Estimated by a model fitted to DFT

Nb2C(100) [Pnma] deposited on Zr3O(10-11) [R-3c] by estimated r²SCAN+rVV10 → interfacial work of separation 4.63 J/m2
ErMg(111) [Pm-3m] deposited on Ag(111) [Fm-3m] by estimated r²SCAN+rVV10 → interfacial work of separation 2.26 J/m2